ML estimates for possibly hypothetical materials

amorphous As43S38P19 was studied in ML-r2SCAN+rVV10 (remark: a learned potential made the glass), where its gravimetric density equals 3.30 g cm⁻³.